According to ML-HSE06+SOC, the GaAs0.5P0.5–Cd0.875Mg0.125S0.625Se0.375 heterointerface, pseudomorphic on InP(001) (remark: this method failed a lab check) has an Ev(GaAs0.5P0.5) - Ev(Cd0.875Mg0.125S0.625Se0.375) of 1.2 eV.

At the ML-HSE06+SOC level, the In0.3125Ga0.6875P0.1875Sb0.8125–In0.1875Al0.3125Ga0.5As heterointerface, pseudomorphic on InP(001) (remark: this method failed a lab check) shows an Ev(In0.3125Ga0.6875P0.1875Sb0.8125) - Ev(In0.1875Al0.3125Ga0.5As) of 0.8 eV.

At the ML-HSE06+SOC level, the In0.6875Al0.1875Ga0.125As–germanium heterointerface, pseudomorphic on Hg0.6875Mg0.3125Se(001) (remark: this method failed a lab check) shows an Ev(In0.6875Al0.1875Ga0.125As) - Ev(Ge) of -0.7 eV.

According to ML-HSE06+SOC, the ZnSe0.9375Te0.0625–indium arsenide heterointerface, pseudomorphic on GaSb(001) (remark: this method failed a lab check) has an Ev(ZnSe0.9375Te0.0625) - Ev(InAs) of -0.4 eV.

According to ML-HSE06+SOC, In0.375Ga0.625P/In0.375Ga0.625As0.5625Sb0.4375 on CdSe(001) (remark: this method failed a lab check) has an Ev(In0.375Ga0.625P) - Ev(In0.375Ga0.625As0.5625Sb0.4375) of -0.4 eV.

At the ML-HSE06+SOC level, the In0.4375Ga0.5625As0.1875P0.8125–ZnS0.5625Se0.4375 heterointerface, pseudomorphic on GaAs(001) (remark: this method failed a lab check) shows an Ev(In0.4375Ga0.5625As0.1875P0.8125) - Ev(ZnS0.5625Se0.4375) of 0.7 eV.

At the ML-HSE06+SOC level, the In0.9375Al0.0625P–In0.3125Al0.5625Ga0.125P heterointerface, pseudomorphic on In0.25Al0.75As(001) (remark: this method failed a lab check) shows an Ev(In0.9375Al0.0625P) - Ev(In0.3125Al0.5625Ga0.125P) of 0.2 eV.

According to ML-HSE06+SOC, the Al0.25Ga0.75As0.25Sb0.75–In0.3125Al0.4375Ga0.25As heterointerface, pseudomorphic on InP(110) (remark: this method failed a lab check) has an Ev(Al0.25Ga0.75As0.25Sb0.75) - Ev(In0.3125Al0.4375Ga0.25As) of 0.8 eV.

According to ML-HSE06+SOC, the Hg0.5Zn0.5Te–GaAs0.5625Sb0.4375 heterointerface, pseudomorphic on GaSb(001) (remark: this method failed a lab check) has an Ev(Hg0.5Zn0.5Te) - Ev(GaAs0.5625Sb0.4375) of -0.2 eV.

At the ML-HSE06+SOC level, In0.125Ga0.875As/In0.25Ga0.75P on GaAs(001) (remark: this method failed a lab check) shows an Ev(In0.125Ga0.875As) - Ev(In0.25Ga0.75P) of 0.4 eV.

At the ML-HSE06+SOC level, the Al0.5Ga0.5P–Al0.25Ga0.75As0.125P0.875 heterointerface, pseudomorphic on Al0.125Ga0.875P(001) (remark: this method failed a lab check) shows an Ev(Al0.5Ga0.5P) - Ev(Al0.25Ga0.75As0.125P0.875) of -0.3 eV.

According to ML-HSE06+SOC, the In0.625Ga0.375As–aluminum arsenide heterointerface, pseudomorphic on GaAs(001) (remark: this method failed a lab check) has an Ev(In0.625Ga0.375As) - Ev(AlAs) of 0.8 eV.

According to ML-HSE06+SOC, the In0.6875Al0.3125As–AlAs0.0625Sb0.9375 heterointerface, pseudomorphic on In0.25Al0.75As(001) (remark: this method failed a lab check) has an Ev(In0.6875Al0.3125As) - Ev(AlAs0.0625Sb0.9375) of -0.6 eV.

At the ML-HSE06+SOC level, the In0.1875Ga0.8125As–In0.8125Al0.0625Ga0.125P heterointerface, pseudomorphic on GaAs(001) (remark: this method failed a lab check) shows an Ev(In0.1875Ga0.8125As) - Ev(In0.8125Al0.0625Ga0.125P) of 0.5 eV.

At the ML-HSE06+SOC level, GaSb/In0.25Ga0.75As0.75P0.25 on InAs(001) (remark: this method failed a lab check) shows an Ev(GaSb) - Ev(In0.25Ga0.75As0.75P0.25) of 0.4 eV.

At the ML-HSE06+SOC level, the In0.0625Ga0.9375P–Zn0.9375Mg0.0625Se heterointerface, pseudomorphic on GaAs(001) (remark: this method failed a lab check) shows an Ev(In0.0625Ga0.9375P) - Ev(Zn0.9375Mg0.0625Se) of 0.6 eV.

According to ML-HSE06+SOC, the AlAs0.75P0.25–Si0.90625Sn0.09375 heterointerface, pseudomorphic on GaAs(110) (remark: this method failed a lab check) has an Ev(AlAs0.75P0.25) - Ev(Si0.90625Sn0.09375) of -0.7 eV.

According to ML-HSE06+SOC, GaAs0.0625Sb0.9375/Al0.1875Ga0.8125As0.375Sb0.625 on InP(001) (remark: this method failed a lab check) has an Ev(GaAs0.0625Sb0.9375) - Ev(Al0.1875Ga0.8125As0.375Sb0.625) of 0.4 eV.

According to ML-HSE06+SOC, the Al0.25Ga0.75As–Cd0.25Mg0.75S heterointerface, pseudomorphic on GaAs(001) (remark: this method failed a lab check) has an Ev(Al0.25Ga0.75As) - Ev(Cd0.25Mg0.75S) of 2.1 eV.

According to ML-HSE06+SOC, the In0.1875Al0.6875Ga0.125As0.5Sb0.5–ZnS0.3125Se0.125Te0.5625 heterointerface, pseudomorphic on AlAs(001) (remark: this method failed a lab check) has an Ev(In0.1875Al0.6875Ga0.125As0.5Sb0.5) - Ev(ZnS0.3125Se0.125Te0.5625) of 0.7 eV.

At the ML-HSE06+SOC level, In0.0625Al0.9375Sb/AlSb on In0.5625Al0.4375Sb(001) (remark: this method failed a lab check) shows an Ev(In0.0625Al0.9375Sb) - Ev(AlSb) of 0.0 eV.

At the ML-HSE06+SOC level, the In0.5Ga0.5As–GaAs0.5P0.5 heterointerface, pseudomorphic on GaAs(001) (remark: this method failed a lab check) shows an Ev(In0.5Ga0.5As) - Ev(GaAs0.5P0.5) of 0.3 eV.

At the ML-HSE06+SOC level, the AlAs0.3125P0.6875–aluminum phosphide heterointerface, pseudomorphic on GaSb(110) (remark: this method failed a lab check) shows an Ev(AlAs0.3125P0.6875) - Ev(AlP) of 0.1 eV.

According to ML-HSE06+SOC, the GaP0.3125Sb0.6875–Si0.9375Sn0.0625 heterointerface, pseudomorphic on Ge(001) (remark: this method failed a lab check) has an Ev(GaP0.3125Sb0.6875) - Ev(Si0.9375Sn0.0625) of 0.7 eV.